We used a machine-learned model to estimate what the named method would give for every value below; these are not calculations or measurements. Some random noise has been added.

Evaluating the segregation energy (negative when the best interface site is more stable than a site inside the semiconductor) for EuSi2 on Si(110) with a substitutional Zn atom at the interface (remark: an idealized interface) with surrogate r2SCAN gives about -2.3 eV.
The surrogate HSE06 result for the interstitial-to-cluster binding energy of the complex formed when Zr at an interstitial site joins the dopant-decorated vacancy Ge4V in diamond cubic Si (Fd-3m) (remark: all defects neutral) is 3.01 eV.
In the surrogate r2SCAN description of a film of Bi(0001) on Mo-terminated SrMoO3(001) (cubic perovskite structure) with a sheet density of 5.5e14 Zr atoms per cm² at the interface (remark: not checked against measurements), the work of separation is 2.0 J/m².
Property: binding energy (positive if they attract) (between neutral defects); system: a vacancy of N next to interstitial F in Si2N2O (Cmc21); surrogate HSE06 value: 5.0 eV.
If you need the binding energy (> 0 is attractive) for neutral defects for a complex of a Cd substitutional on Ga and a Ti substitutional on Ga (Cd_{Ga}–Ti_{Ga}) in gallium antimonide-I, surrogate HSE06 gives about 1.1 eV.
Going by surrogate r2SCAN+rVV10, the interfacial work of separation (both surfaces relaxed, impurity retained by the one that binds it more strongly) for In(101) on HfC(110) (rock salt structure) with 2.4e14 Cl atoms per square centimetre where the two meet (remark: this method has passed no lab check, and failed one on pairs that react) should be 2.1 J/m².
When a film of Pt(001) on IrO2(110) (rutile structure) with 9.0 atoms of B per square nanometre at the interface (remark: not checked against measurements) is treated with surrogate r2SCAN, the relaxed separation work is 2.5 J/m².
The predicted association energy (> 0 is attractive) for neutral pair from neutral constituents for a defect pair of substitutional barium and silver in an interstitial position in diamond-cubic germanium (Fd-3m, no. 227), using surrogate HSE06, is about 1.99 eV.
In the surrogate r2SCAN description of an interstitial Nb atom at the plane of contact between Lu (hcp) and SiGe(001) (remark: an idealized interface), the segregation energy (best interface site versus semiconductor bulk, negative values favour pile-up) is about -1.3 eV.
In surrogate r2SCAN, the bulk-to-interface transfer energy (dopant energy at the best interface site minus that in the semiconductor) associated with a substitutional Mg atom at the junction of Ir2Si and Ge(110) (remark: an idealized interface) is -2.1 eV.
When a Nb dopant on a Ge site neighboring a N dopant on a Si site in zincblende SiGe (an ordered alloy) is treated with surrogate HSE06, the binding energy (positive if they attract) (between neutral defects) is about 2.3 eV.
